Machine-learning estimates for known or invented materials (not simulated directly).

ML-DFT (r2SCAN) run on ZrZn2/InP(001) Schottky contact finished: interface energy = -0.2 J m-2
ML-DFT (r2SCAN) run on VPd2 on InGaP2(001) finished: interface energy = -0.1 J m-2
ML-DFT (r2SCAN) run on MoB/β-Ga2O3(-201) Schottky contact finished: interface energy = 1.8 J m-2
ML-DFT (r2SCAN) run on ReSi/6H-SiC(000-1) Schottky contact finished: interface energy = 1.9 J m-2
ML-DFT (r2SCAN) run on AuPb2/GaN(0001) Schottky contact finished: interface energy = 1.5 J m-2
ML-DFT (r2SCAN) run on NiGe/BAs(001) Schottky contact finished: interface energy = 1.1 J m-2
ML-DFT (r2SCAN) run on VN/GaSb(001) Schottky contact finished: interface energy = 0.8 J m-2
ML-DFT (r2SCAN) run on ZrSi/AlGaN2(0001) Schottky contact finished: interface energy = 0.9 J m-2